Estimates, from a fitted model

For each compound: ML-estimated fundamental band gap [eV]; ML-estimated thermal conductivity λ [W/(m K)]; ML-estimated θ_D [K]; ML-estimated temperature of fusion [K]; ML-estimated Youngs modulus [GPa]
La₄Si₃Se₆O₆ = 3.04 1.8 270 1497 77
Sm₂Co₂Se₀.₇₅O₄.₂₅ = 1.59 2.4 335 1806 133
Al₂Bi₃Nb₃O₂₂Sr₇ = 3.08 1.3 389 1773 156
Pb₀.₉Sc₀.₁Te₀.₅₅Se₀.₃₅S₀.₁ = 0.43 0.60 169 1126 58
KPrSiSe₄ = 2.70 0.9 187 1238 33.4
Rb₀.₃Cs₀.₇Ba₂Nb₃O₁₀ [No. 123] = 3.29 1.5 372 1695 133
Ga₄SiC₄ [No. 186] = 2.06 10 587 1489 239
Ga₀.₂Cu₁.₈HgSnS₄ = 0.97 1.4 244 1099 64
HfTe₀.₂₈S₁.₇₂ = 1.08 3.4 219 1740 60
AlAgHg₂Se₄ = 0.97 0.50 165 1129 43.9
Sc0.2In0.8P [Fm-3m] = 1.29 6.1 306 1337 87
FeC₂N₂O₂ = 3.38 4.0 354 812 52
Tl₀.₉₃In₀.₉Sn₀.₀₇Se₂ = 1.56 0.47 149 982 34.9
Ag₀.₉₅Cu₀.₀₅BiS₂ [No. 225] = 0.90 0.35 177 1003 43.5
ErIO = 4.46 3.1 201 1727 61
CoSi3Ni6SO16 = 3.73 4.2 579 1623 171
GaAsSe = 1.54 4.1 236 1127 57
VTeCl = 1.04 2.8 201 1111 45.7
ZnSF = 2.91 2.1 347 1010 80
Nd3MoO6Cl3 = 3.13 1.5 333 1606 113
BaNd₂Se₄ = 2.16 1.2 219 1804 70
Cu₀.₅GePb₁.₅₇₅Sr₀.₁₇₅Se₄ = 1.14 0.41 178 995 44.5
As2CuInSe6 = 1.15 1.2 181 776 35.6
Sn2S1.35I3Se0.65Sb = 1.56 0.46 146 678 25.7
Rb₂Fe₄S₇ = 0.77 2.8 225 1045 33.2
La₀.₉₂Ba₀.₀₈BiW₂O₉ [No. 62] = 3.41 1.3 305 1472 106
Sr₄Mn₃Br₂O₈ = 1.76 2.4 357 1782 111
Cu₆As₂P₆PbO₂₅ = 2.61 2.3 414 1133 92
KTbS₄ = 2.42 1.8 281 1253 58
TlVI₄Cl₂O₁₂ = 2.49 0.9 204 637 35.7
KMg₁₀Te₈SbSe₄ = 1.84 1.1 189 1170 32.7
La₁.₄Sr₁.₂Ba₀.₀₁₆Ca₀.₃₈₄Mn₂O₇ = 1.35 4.5 461 1963 177